Properties predicted by machine learning for materials that may not exist.

compound; theory; remark; result
β-Ga₀.₅Al₁.₅O₃/β-Al₁.₂₅In₀.₂₅Ga₀.₅O₃ heterojunction grown on β-Al₀.₅Ga₁.₅O₃(2̄01); an ML model of a dielectric-dependent hybrid with spin–orbit coupling; this method failed a lab check; conduction band offset Ec(β-Al₁.₂₅In₀.₂₅Ga₀.₅O₃) − Ec(β-Al₁.₅Ga₀.₅O₃) -0.5 eV
SrZrO₃/NaSb₀.₇₅Ta₀.₂₅O₃ heterojunction grown on SrSn₀.₅Ti₀.₅O₃(001); an ML model of a dielectric-dependent hybrid with spin–orbit coupling; this method failed a lab check; conduction band offset Ec(NaTa₀.₂₅Sb₀.₇₅O₃) − Ec(SrZrO₃) -2.2 eV
β-Al0.5Ga1.5O3/β-Al0.25In0.25Ga1.5O3 on β-Al1.25In0.5Ga0.25O3(−201); an ML model of a dielectric-dependent hybrid with spin–orbit coupling; this method failed a lab check; conduction band offset Ec(β-Al₀.₂₅In₀.₂₅Ga₁.₅O₃) − Ec(β-Al₀.₅Ga₁.₅O₃) -0.2 eV
β-In₀.₂₅Al₀.₇₅GaO₃/β-In₀.₅Al₁.₅O₃ heterojunction grown on β-Ga₂O₃(001); an ML model of a dielectric-dependent hybrid with spin–orbit coupling; this method failed a lab check; conduction band offset Ec(β-Al₁.₅In₀.₅O₃) − Ec(β-Al₀.₇₅In₀.₂₅GaO₃) 0.4 eV
La₀.₅Y₀.₅Al₀.₅In₀.₅O₃/SrSn₀.₇₅Hf₀.₂₅O₃ heterojunction grown on YLuO₃(001); an ML model of a dielectric-dependent hybrid with spin–orbit coupling; this method failed a lab check; conduction band offset Ec(SrHf₀.₂₅Sn₀.₇₅O₃) − Ec(La₀.₅Y₀.₅Al₀.₅In₀.₅O₃) -1.2 eV
β-Al0.5Ga1.5O3/β-Al0.75In0.25GaO3 on β-Al0.75In0.25GaO3(001); an ML model of a dielectric-dependent hybrid with spin–orbit coupling; this method failed a lab check; conduction band offset Ec(β-Al₀.₇₅In₀.₂₅GaO₃) − Ec(β-Al₀.₅Ga₁.₅O₃) 0.1 eV
SrSnO₃/BaSn₀.₅Hf₀.₅O₃ heterojunction grown on KTaO₃(001); an ML model of a dielectric-dependent hybrid with spin–orbit coupling; this method failed a lab check; conduction band offset Ec(BaHf₀.₅Sn₀.₅O₃) − Ec(SrSnO₃) 2.6 eV
β-Ga₁.₇₅Al₀.₂₅O₃/β-In₀.₅Al₀.₅GaO₃ heterojunction grown on β-Al₀.₅In₀.₅GaO₃(2̄01); an ML model of a dielectric-dependent hybrid with spin–orbit coupling; this method failed a lab check; conduction band offset Ec(β-Al₀.₅In₀.₅GaO₃) − Ec(β-Al₀.₂₅Ga₁.₇₅O₃) 0.1 eV
CaTi₀.₂₅Sn₀.₇₅O₃/LaSc₀.₂₅Ga₀.₇₅O₃ heterojunction grown on KNbO₃(001); an ML model of a dielectric-dependent hybrid with spin–orbit coupling; this method failed a lab check; conduction band offset Ec(LaGa₀.₇₅Sc₀.₂₅O₃) − Ec(CaSn₀.₇₅Ti₀.₂₅O₃) 1.6 eV
β-Ga₁.₅Al₀.₅O₃/β-Ga₀.₇₅Al₁.₂₅O₃ heterojunction grown on β-Ga₂O₃(001); an ML model of a dielectric-dependent hybrid with spin–orbit coupling; this method failed a lab check; conduction band offset Ec(β-Al₁.₂₅Ga₀.₇₅O₃) − Ec(β-Al₀.₅Ga₁.₅O₃) 0.7 eV
β-Ga₁.₂₅Al₀.₇₅O₃/β-Ga₀.₇₅Al₁.₂₅O₃ heterojunction grown on β-AlIn₀.₅Ga₀.₅O₃(001); an ML model of a dielectric-dependent hybrid with spin–orbit coupling; this method failed a lab check; conduction band offset Ec(β-Al₁.₂₅Ga₀.₇₅O₃) − Ec(β-Al₀.₇₅Ga₁.₂₅O₃) 0.5 eV
Ba0.5Sr0.5Hf0.25Sn0.75O3/BaSn0.25Ge0.75O3 on LaScO3(001); an ML model of a dielectric-dependent hybrid with spin–orbit coupling; this method failed a lab check; conduction band offset Ec(BaSn₀.₂₅Ge₀.₇₅O₃) − Ec(Ba₀.₅Sr₀.₅Hf₀.₂₅Sn₀.₇₅O₃) -2.7 eV
BaGe₀.₂₅Ti₀.₇₅O₃/CaSnO₃ heterojunction grown on AgSbO₃(001); an ML model of a dielectric-dependent hybrid with spin–orbit coupling; this method failed a lab check; conduction band offset Ec(CaSnO₃) − Ec(BaTi₀.₇₅Ge₀.₂₅O₃) 0.8 eV
LaAl0.5Sc0.5O3/Sr0.5Pb0.5Hf0.75Ge0.25O3 on SrTiO3(001); an ML model of a dielectric-dependent hybrid with spin–orbit coupling; this method failed a lab check; conduction band offset Ec(Sr₀.₅Pb₀.₅Hf₀.₇₅Ge₀.₂₅O₃) − Ec(LaAl₀.₅Sc₀.₅O₃) -1.5 eV
PbSnO₃/LaScO₃ heterojunction grown on K₀.₅Na₀.₅NbO₃(001); an ML model of a dielectric-dependent hybrid with spin–orbit coupling; this method failed a lab check; conduction band offset Ec(LaScO₃) − Ec(PbSnO₃) 2.6 eV
BiGaO₃/BiLuO₃ heterojunction grown on BaHf₀.₂₅Ti₀.₇₅O₃(001); an ML model of a dielectric-dependent hybrid with spin–orbit coupling; this method failed a lab check; conduction band offset Ec(BiLuO₃) − Ec(BiGaO₃) 0.9 eV